Properties predicted by machine learning for possibly hypothetical materials (not simulated directly):

Ca2CoVO6 (P21/m) / ML-r2SCAN shifted to the HSE06 gap / direct-transition absorption coefficient α(589 nm): 0.0 per μm